HfAgRbTe₃ (No. 11), (100) facet
functional: ML-r2SCAN+rVV10
surface energy per unit area: 0.36 J/m²